Read every value below as a machine-learned estimate of what the stated method would give, not as a calculation or measurement. Some random noise has been added.

We consider a layer of Sn(100) on a substrate of lithium niobate-type LiTaO3(11-20) with an amount of S equivalent to 0.58 ML sandwiched between them (remark: this method failed a lab check: a work of adhesion's change between two substrates), for which the ML-estimated r2SCAN+rVV10 work of separation after relaxation is 0.6 J/m2.
The ML-estimated r2SCAN+rVV10 prediction for the relaxed adhesion energy (work per area to split the interface, minimized over which surface keeps the impurity) of an interface holding 1.3e15 atoms/cm² of C between Nb(110) and Ti2N(111) (anti-rutile structure) (remark: this method has passed no lab check, and failed one on pairs that react) is about 3.0 J/m².
Going by ML-estimated r2SCAN, the relaxed work of adhesion for the CuPd(110)/HfO2(101) (tetragonal zirconia structure) stack with an amount of Mg equivalent to 0.86 ML between the layers (remark: not checked against measurements) should be 0.8 J/m².
We report the ML-estimated r2SCAN+rVV10 relaxed work of separation for CuAu(101) on calcium hexaboride-type YB6(111) with O at a dose of 1.1e15 cm^-2 where the two meet (remark: this method has passed no lab check, and failed one on pairs that react) as 0.3 J/m2.
In the case of LaOBr(001) (matlockite structure) coated with W(110), with Cl at a dose of 1.0e15 cm^-2 at the boundary (remark: not checked against measurements), the work of separation after relaxation from ML-estimated r2SCAN is 0.1 J/m².
Density functional theory with ML-estimated r2SCAN puts the separation energy per unit area (after relaxation, impurity kept on the side that minimizes the energy) for the V(110)/LaAlO3(11-20) (rhombohedral perovskite structure) boundary decorated with C at an areal density of 13.6 nm^-2 (remark: not checked against measurements) at 0.98 J/m².
Based on ML-estimated r2SCAN+rVV10, the film-substrate work of separation (including relaxation, with the impurity remaining on the surface where it is more stable) for Sc(0001) in contact with Si2N2O(110) (sinoite structure) across an interface containing H at 13.9 atoms per nm² (remark: this method failed its lab check) is estimated at 2.1 J/m2.
The short answer is that the ML-estimated r2SCAN relaxed adhesion energy (work per area to split the interface, minimized over which surface keeps the impurity) for the Cu(111)/Sc-ended aluminium diboride-type ScB2(0001) boundary decorated with a sheet density of 1.4e15 N atoms per cm² (remark: not checked against measurements) is about 1.7 J/m2.
